Surrogate-model predictions

With ML-r2SCAN+rVV10, we obtain for ThNi$_2$ (0001)/ZnSe (111)B (remark: this method failed a lab check: work of separation) a work of separation W$_{sep}$ of 2.1 J/m2. With ML-r2SCAN+rVV10, we obtain for NdCd (110)/BiFeO$_3$ (11-20) (remark: this method failed a lab check: work of separation) a work of separation W$_{sep}$ of 3.5 J/m2. With ML-r2SCAN+rVV10, we obtain for MoP (0001)/MgGeP$_2$ (110) (remark: this method failed a lab check: work of separation) a work of separation W$_{sep}$ of 3.6 J/m2. Calculations on Co$_2$FeSi (100)/Ta (110) with ML-r2SCAN+rVV10 yield a work of separation W$_{sep}$ of 4.9 J/m2. With ML-r2SCAN+rVV10, we obtain for Rb$_2$TeCl$_6$ (111)/hexagonal BN (0001) a work of separation W$_{sep}$ of 0.2 J/m2. With ML-r2SCAN+rVV10, we obtain for Pm-3m VRh3(100) on P6/mmm YGa2(10-11) a work of separation W$_{sep}$ of 3.8 J/m2. With ML-r2SCAN+rVV10, we obtain for Sr (001) on a zinc blende-type SiC (110) substrate (remark: this method failed its lab check) a work of separation W$_{sep}$ of 1.9 J/m2. Calculations on CuAl$_2$ (211)/ZnTe (110) with ML-r2SCAN+rVV10 (remark: this method failed a lab check: work of separation) yield a work of separation W$_{sep}$ of 0.7 J/m2. Calculations on MoB (001)/W$_5$Si$_3$ (100) with ML-r2SCAN+rVV10 yield a work of separation W$_{sep}$ of 3 J/m2. Calculations on ThTe (110)/VN (100) with ML-r2SCAN+rVV10 yield a work of separation W$_{sep}$ of 1.8 J/m2. Calculations on HfGe$_2$ (021)/ScAl$_3$ (110) with ML-r2SCAN+rVV10 yield a work of separation W$_{sep}$ of 2.5 J/m2. With ML-r2SCAN+rVV10, we obtain for ZrRu (110)/CaSe (100) (remark: this method failed a lab check: work of separation) a work of separation W$_{sep}$ of 1.3 J/m2. Calculations on Pm-3m HoTl(100) on P21/m V2O5(001) with ML-r2SCAN+rVV10 (remark: this method failed a lab check: work of separation) yield a work of separation W$_{sep}$ of 4.6 J/m2. With ML-r2SCAN+rVV10, we obtain for Pbam Ru5Si3(010) on P-3m1 TiSe2(0001) a work of separation W$_{sep}$ of 1.3 J/m2. With ML-r2SCAN+rVV10, we obtain for Fm-3m ThSe(100) on I4/mmm OsAl2(001) (remark: this method failed a lab check: work of separation) a work of separation W$_{sep}$ of 1.6 J/m2. Calculations on YbSi$_2$ (10-11)/Na$_2$PtO$_2$ (001) with ML-r2SCAN+rVV10 (remark: this method failed a lab check: work of separation) yield a work of separation W$_{sep}$ of 0.7 J/m2. With ML-r2SCAN+rVV10, we obtain for NiO (100)/Pb$_2$O$_3$ (10-1) a work of separation W$_{sep}$ of 1.1 J/m2. Calculations on Nb$_3$Au (110)/TaP (103) with ML-r2SCAN+rVV10 yield a work of separation W$_{sep}$ of 4.1 J/m2. With ML-r2SCAN+rVV10, we obtain for HfGe$_2$ (010)/YbSi$_2$ (10-11) a work of separation W$_{sep}$ of 2 J/m2. With ML-r2SCAN+rVV10, we obtain for WSi$_2$ (101)/KO (111) (remark: this method failed a lab check: work of separation) a work of separation W$_{sep}$ of 0.7 J/m2. With ML-r2SCAN+rVV10, we obtain for SrSe (100)/CoSb$_3$ (110) a work of separation W$_{sep}$ of 0.7 J/m2. With ML-r2SCAN+rVV10, we obtain for Nb(110) on O-ended PtCoO2(0001) (delafossite structure) (remark: this method has passed no lab check, and failed one on pairs that react) a work of separation W$_{sep}$ of 5 J/m2. Calculations on RuO$_2$ (110)/Pt$_5$Se$_4$ (001) with ML-r2SCAN+rVV10 yield a work of separation W$_{sep}$ of 0.9 J/m2. With ML-r2SCAN+rVV10, we obtain for Bi$_2$O$_2$Se (103)/BAs (110) a work of separation W$_{sep}$ of 0.9 J/m2.